In place of calculations or measurements, all entries below give a machine-learned model's estimate of what the named method would yield. Some random noise has been added.

[ML-predicted r²SCAN+rVV10] The relaxed separation energy per unit area for an overlayer of Be(0001) on MoB<sub>2</sub>(10-14) with Si at 12.8 atoms per nm² at the buried interface (remark: this method has passed no lab check, and failed one on pairs that react) is about 1.5 J/m^2.
Going by ML-predicted HSE06, the association energy (energy released on pairing) for neutral pair from neutral constituents for a defect pair of rhenium substituting for boron and a fluorine interstitial defect in h-BN (P63/mmc, No. 194) should be 2.0 eV.
Result for Ge occupying one Si site located at the Si(111)/Nb<sub>3</sub>Ge boundary (remark: an idealized interface), ML-predicted r2SCAN level, segregation energy (dopant energy at the best interface site minus that inside the semiconductor): 0.1 eV.
Using ML-predicted HSE06, we find that the E<sub>bind</sub> (energy cost of separating the pair) for neutral pair from neutral constituents for the (O<sub>i</sub>–Cl<sub>i</sub>) defect complex in ZnO is 0.31 eV.
Result for the Ru(0001)/quartz-structured GeO<sub>2</sub>(0001) boundary decorated with H at an areal density of 11.9 nm^-2 (remark: not checked against measurements), ML-predicted r2SCAN level, relaxed separation work: 0.1 J/m^2.
Estimated E_bind (positive means attraction) for neutral pair from neutral constituents for the (Al_Ti + Sb_O) complex in anatase TiO2 (ML-predicted HSE06): 1.4 eV.
At the ML-predicted r2SCAN level, the dopant segregation energy (positive if the dopant prefers the semiconductor interior to every interface site) for ReSi (relaxed from COD 4124670) on Si(111) with Mo at an interstitial site at the interface (remark: an idealized interface) is about -1.7 eV.
For the Au(001)/IrO<sub>2</sub>(100) interface after the addition of N at a dose of 4.7e14 cm^-2 (remark: not checked against measurements), we find the ML-predicted r2SCAN relaxed interfacial work of separation to be 0.5 J/m^2.
Within ML-predicted r2SCAN, the relaxed film-substrate work of separation for Sn(100) in contact with VC(001) across an interface containing an amount of Cl equivalent to 0.38 ML (remark: not checked against measurements) comes to 0.14 J/m^2.
Entry for the In(101)/LiF(110) junction incorporating C at a dose of 7.5e14 cm^-2 (remark: not checked against measurements): ML-predicted r2SCAN film-substrate work of separation (including relaxation, with the impurity remaining on the surface where it is more stable) = about 0.5 J/m^2.
In ML-predicted HSE06, the trap binding energy (last interstitial only, all species neutral, positive if trapped) associated with a vacant site bordered by one Sb in substitutional positions in α-germanium after capturing an interstitial C atom is about 3.8 eV.
In this work, the relaxed interfacial work of separation for W(110) in contact with B-ended ScB<sub>2</sub>(11-21) across an interface containing an amount of O equivalent to 0.58 ML (remark: not checked against measurements) at the ML-predicted r2SCAN level is about 1.8 J/m^2.
The ML-predicted HSE06 functional places the interstitial trapping energy (energy before capture minus energy after, neutral charge states throughout) for the vacancy-centred In4V cluster in Ge with the W_i defect attached at about 1.9 eV.
Within the ML-predicted HSE06 approximation, the binding energy of the complex for neutral defects (positive if bound) for the complex formed by tantalum in an interstitial position and vanadium in an interstitial position in zincblende SiGe (F4̄3m, cubic, ordered alloy phase) takes the value 1.04 eV.
Turning to the Co_i defect at the interface of SiGe<sub>3</sub>(001) with an overlayer of a-Tm<sub>0.7</sub>Al<sub>0.3</sub>O<sub>0.91</sub>N<sub>0.39</sub> (remark: an idealized interface; a learned potential made the glass), the ML-predicted r2SCAN segregation energy (final minus initial energy as the dopant leaves the semiconductor interior for the best interface site) amounts to -1.5 eV.
